{"formula": "VPd6Bi", "sg": "P4/mmm, no. 123", "xc": "ML-DFT-r2SCAN", "figure of merit ρ0λ [×10⁻¹⁶ Ω m²]": 19.1}
{"formula": "TaCrCoO7", "sg": "P1", "xc": "ML-r2SCANh", "energy of the lowest non-ferromagnetic order relative to the ferromagnetic state [meV per magnetic atom]": -14}